Calculated results with some random noise added

approximate HSE06 run on monoclinic HfO2, Sr_Hf-Cu_i complex finished: complex binding energy, Sr_Hf(-2) + Cu_i(+1) → Sr_Hf–Cu_i(-1) = 0.52 eV